ZrV2B2 (space group P4/mbm) by ML-DFT (r2SCAN) -> C66 143.8 GPa
MgSiAsP (space group Cc), at 300 K by ML-DFT (r2SCAN) -> percent of heat-carrying phonon scattering due to four-phonon processes 6.4
LaLiTeS (space group P21/c, No. 14), (011) face by ML-DFT (r2SCAN) -> direction-averaged surface stress (tensile positive) 0.40 N/m
Bi2Si2O7 (space group P41212, No. 92) by ML-r2SCAN and HSE06 -> combined IR intensity of all vibrational modes 11732 km/mol
Fr4Pu2Sc2SnCl8O8 (space group C2/m, No. 12) by ML-r2SCAN+rVV10 -> density of states effective mass of holes 8.0 mₑ
Ra2Gd2Si4O13 (space group C2/c, No. 15) by ML-DFT (r2SCAN) -> electron DOS effective mass 24.3 mₑ
Sr2Ag4ScIn3 (space group P-4m2, No. 115) by ML-DFT (r2SCAN) -> absorptive part of the interband relative permittivity at 1.5 eV 19.4
Sr2SmSbO6 (space group Fm-3m, No. 225) by ML-DFT (r2SCAN) -> DFT+SOC formation energy -2.84 eV/atom